According to ML-r²SCAN, Al2O3 with a MoHf overlayer (remark: a learned potential made the glass; this method failed a lab check) has an effective work function of 3.74 eV.
According to ML-r²SCAN, crystalline TaAlN2 on amorphous HfO2 (remark: a learned potential made the glass; this method failed a lab check) has an effective work function of 3.94 eV.
At the ML-r²SCAN level, crystalline Hf on amorphous HfSiO4 with 4.5 O/nm² between them (remark: a learned potential made the glass; this method failed a lab check) shows an effective work function of 3.86 eV.
At the ML-r²SCAN level, ZrO2 with a crystalline AgAlC2 overlayer, with 2 O/nm² at the interface (remark: a learned potential made the glass; this method failed a lab check) shows an effective work function of 3.77 eV.
At the ML-r²SCAN level, ZrO2 with a largely disordered Al3Ni overlayer (remark: a learned potential made the glass; this method failed a lab check) shows an effective work function of 3.59 eV.
According to ML-r²SCAN, HfO2 with a crystalline Ag3Re overlayer (remark: a learned potential made the glass; this method failed a lab check) has an effective work function of 4.22 eV.
According to ML-r²SCAN, ZrO2 with a Re3Pd overlayer (remark: a learned potential made the glass; this method failed a lab check) has an effective work function of 4.37 eV.
At the ML-r²SCAN level, Al2O3 with a Nb3Ru overlayer, with 2 O/nm² at the interface (remark: a learned potential made the glass; this method failed a lab check) shows an effective work function of 4.05 eV.
At the ML-r²SCAN level, ZrO2 with an AlNb overlayer (remark: a learned potential made the glass; this method failed a lab check) shows an effective work function of 3.75 eV.
According to ML-r²SCAN, Al2O3 with a crystalline VWC2 overlayer (remark: a learned potential made the glass; this method failed a lab check) has an effective work function of 4.27 eV.
According to ML-r²SCAN, HfO2 with an AuRu overlayer (remark: a learned potential made the glass; this method failed a lab check) has an effective work function of 4.73 eV.
According to ML-r²SCAN, HfO2 with a largely disordered SrNi overlayer (remark: a learned potential made the glass; this method failed a lab check) has an effective work function of 3.34 eV.
At the ML-r²SCAN level, HfSiO4 with a Ti3Ta overlayer, with 2 O/nm² at the interface (remark: a learned potential made the glass; this method failed a lab check) shows an effective work function of 4.02 eV.
According to ML-r²SCAN, MoSi3 on amorphous HfO2 with 2 O/nm² between them (remark: a learned potential made the glass; this method failed a lab check) has an effective work function of 4.06 eV.
According to ML-r²SCAN, Al2O3 with a Rh3Ru overlayer (remark: a learned potential made the glass; this method failed a lab check) has an effective work function of 4.75 eV.
At the ML-r²SCAN level, ZrO2 with a Cd3Au overlayer (remark: a learned potential made the glass; this method failed a lab check) shows an effective work function of 3.98 eV.
At the ML-r²SCAN level, Si3Mo on amorphous Al2O3 (remark: a learned potential made the glass; this method failed a lab check) shows an effective work function of 4.13 eV.
According to ML-r²SCAN, IrFe on amorphous Al2O3 (remark: a learned potential made the glass; this method failed a lab check) has an effective work function of 4.75 eV.
At the ML-r²SCAN level, ZrO2 with a Mo3Pt overlayer, with 2 O/nm² at the interface (remark: a learned potential made the glass; this method failed a lab check) shows an effective work function of 4.26 eV.
At the ML-r²SCAN level, HfO2 with a crystalline Ti3TaC4 overlayer (remark: a learned potential made the glass; this method failed a lab check) shows an effective work function of 4.39 eV.
According to ML-r²SCAN, crystalline Ti3ScC4 on amorphous HfSiO4 (remark: a learned potential made the glass; this method failed a lab check) has an effective work function of 3.85 eV.
At the ML-r²SCAN level, SiO2 with a PtTa overlayer (remark: a learned potential made the glass; this method failed a lab check) shows an effective work function of 4.35 eV.
According to ML-r²SCAN, ZrO2 with a largely disordered AgZr overlayer (remark: a learned potential made the glass; this method failed a lab check) has an effective work function of 3.62 eV.
According to ML-r²SCAN, ZrO2 with a Bi overlayer (remark: a learned potential made the glass; this method failed a lab check) has an effective work function of 4.38 eV.